Approximate values from a learned model for materials that may not exist (not calculations).

a-Si22.2La10.4Ta2.1O65.3 by an ML model of a learned potential => density 3.87 g/cm³
W, Hf at infinite dilution by ML-r2SCAN => heat of solution from its element -0.17 eV
(11-20)-oriented Y2OBr2 surface (space group R-3m, #166) by ML-r2SCAN => work function 2.96 eV
(100)-oriented LaTiVO6 surface (space group Pna2_1, #33), from the bulk band edges by ML-HSE06 => ionization energy 8.19 eV
Mg2Nb2CdO8 (space group Cmce, #64) by ML-r²SCANh (remark: without LO-TO splitting) => highest zone-center phonon 908 cm⁻¹
Cd2TeSe (space group P3m1, #156) by ML-r²SCAN+rVV10 (remark: without LO-TO splitting) => highest zone-center phonon 177 cm⁻¹
(100)-oriented Mg2NiRh surface (space group Fm-3m, #225) by ML-r2SCAN => surface energy 1.83 J/m²
Ca2Pt3Sb4 (space group I4/mmm) by ML-r2SCAN => plasma frequency 3.71 eV
La8AsP4C2 (space group I4/mmm) by ML-r²SCAN+rVV10 => bulk modulus 75 GPa
Ni(001) on CoSi(001) (FeSi structure) by ML-r²SCAN+rVV10 (remark: this method failed a lab check) => work of separation 4.30 J/m²
(10-12)-oriented Hf3N surface (space group P-3m1, #164) by ML-r²SCAN+rVV10 => surface energy 2.31 J/m²
Fe(110) in contact with WB(112) by ML-r²SCAN+rVV10 (remark: this method failed a lab check) => work of separation 4.62 J/m²
Al3Sc(111) in contact with Ti-ended Ti5Si3(0001) by ML-r²SCAN+rVV10 (remark: this method failed a lab check) => work of separation 2.62 J/m²
Li7Gd3Br3O6 (space group C2, #5) by ML-r2SCAN => electron effective mass 3.5 electron masses
a-Hf21.1Y14.7O64.2 by ML-r²SCAN with HSE06's shift (remark: a learned potential made the glass; this method failed a lab check) => predicted Tauc gap 5.49 eV
Ni3CdO4 (space group Cmmm) by ML-r2SCAN (remark: without LO-TO splitting) => highest zone-center phonon 528 cm⁻¹
(011)-oriented HgCd2Te2S surface (space group Imm2, #44), from the bulk band edges by ML-r²SCAN+rVV10 => ionization energy 5.56 eV
(112)-oriented LiBa2Sr2Hg2H5S4 surface (space group I4/mmm, #139) by ML-r2SCAN => surface energy 0.43 J/m²
Tl8Zn8P7IrN24 (space group P-6m2) by ML-PBEsol => formation energy -0.21 eV per atom
largely disordered Zn3Zr on an amorphous Al2O3 substrate by ML-r2SCAN (remark: a learned potential made the glass; this method failed a lab check) => effective work function 3.77 eV
CNbO4 (space group Cm) by ML-r2SCAN => electronic permittivity 4.31
(110)-oriented Sc3Si surface (space group Pnma, #62) by ML-r2SCAN => work function 3.36 eV
Rb2Na7Li2H6N27 (space group P-1, #2) by ML-r2SCAN => static dielectric constant 6.07
junction between AlAs and HgS, (001) orientation, at the in-plane lattice constant of AlAs0.875Sb0.125 by ML-HSE06 + spin-orbit coupling (remark: this method failed a lab check) => hole barrier from the first layer into the second 0.10 eV